Machine-learning estimates, not calculations

When substitutional O on the P sublattice beside substitutional Mn on the In sublattice in zinc-blende InP in F-43m is calculated with surrogate HSE06, the binding energy associated with Mn_In(0) + O_P(+1) → Mn_In–O_P(+1) is 0.51 eV.

We ran surrogate HSE06 on a single In atom replacing Ga immediately neighbouring a vacancy on the N sublattice in wurtzite GaN and found that its binding energy of the complex formed via In_Ga(0) + v_N(+1) → In_Ga–v_N(+1) is 0.57 eV.